Task: estimate the ML-HSE06 with spin-orbit coupling where it matters, averaged at 300 K, over all directions result for As4 Ge1 Si1 Zn2 (I-4).
Answer: HSE06 mean hole effective mass m_h* 0.36 m_0

Q: What does ML-r²SCAN+rVV10 give for B2 Br24 Cl3 Dy1 Rb14 (C2/c)?
A: The hole effective mass is 16.1 m_0.